Approximate values: calculated results with some random noise added.

With exchange and correlation described by approximate r²SCAN, the upper bound on the 3D migration barrier for migration of the O_N–V_N pair in TaN (P-6m2, WC-type) is about 6.74 eV.
In the case of interfacial Br_i in Si0.5Ge0.5/Ge(001) (2D concentration of 1.55×10¹⁴ atoms per cm²) (remark: the alloy is an ordered stand-in), the transfer energy from bulk Ge to bulk Si0.5Ge0.5 from approximate r²SCAN is about 0.00 eV.
The approximate HSE data give the ΔE_m for migration in the (0 0 1) plane for S_i diffusion in GaN (net charge 0) as about 1.2 eV.
[approximate r²SCAN] The migration barrier height along [1 1 1] for As_i diffusion in Y3Al5O12 (Ia-3d, garnet, triply positive) is 1.2 eV.
Density functional theory with approximate r²SCAN puts the single-vacancy formation energy for migration of the Ni_Ru–V_Ru pair in Ru at 2.32 eV.
Note on N on O's site next to interstitial H in MgO (Fm-3m): pair binding energy for N_O′ + H_i• -> (N_O-H_i)× (energy cost of separating the pair) with approximate HSE is about 2.62 eV.
Evaluating the change in electron Schottky barrier height for aluminum incorporated on the silicon site surrounded by 1 Ti, 2 Ge and 2 Si (plane 2, site 2) in sample 2 of Si0.5Ge0.5 contacted with amorphous Ti0.50(Si,Ge)0.50 with approximate HSE06 (VASP, unrelaxed) gives 0.35 eV.
For the ΔE_seg per defect for a Σ9(114) grain boundary in Mo, second form, with its roomy atom taken out and its tight atom taken out, the approximate LDA (VASP, on a learned potential's structure, mesh ang: 45) value is about -2.8 eV.
